# Predictions of a model fitted to DFT for real and hypothetical materials (not simulated directly)

Task: estimate the ML-DFT (r2SCAN) result for amorphous Ni75Ba18Zr7 (remark: a learned potential made the glass).
Answer: formation energy per atom -0.01 eV per atom

Q: What does ML-DFT (r2SCAN) give for amorphous Fe55Al39Ta6 (remark: a learned potential made the glass)?
A: The formation energy per atom is -0.05 eV per atom.

Q: What does ML-r2SCAN+rVV10 give for amorphous Te-S-As-Si (20 at.% S, 17 at.% As and 3 at.% Si, balance Te) (remark: a learned potential made the glass)?
A: The formation energy per atom is 0.04 eV per atom.

Q: What does ML-r2SCAN+rVV10 give for amorphous Ge-Ta-Sn (20 at.% Ta and 18 at.% Sn, balance Ge) (remark: a learned potential made the glass)?
A: The formation energy per atom is 0.15 eV per atom.